Rough figures, taken from calculations and perturbed at random

hexagonal La2O3 (P-3m1, no. 164), Ge_La-O_i | approximate HSE06 hybrid DFT | transition level above valence band (+3/+2): 0.99 eV
cubic copper oxide Cu2O (Pn-3m, no. 224), V_O-H_i | approximate HSE06 hybrid DFT (remark: the atom fills the vacancy) | transition level above valence band (+1/-1): 1.26 eV
o-HfO2 (Pca21, no. 29), Si_Hf defect | approximate HSE06 hybrid DFT | transition level above valence band (-1/-2): 5.38 eV
MgO (Fm-3m), Sc on Mg's site next to Ti on Mg's site | approximate HSE06 hybrid DFT | transition level above valence band (+3/+2): 3.25 eV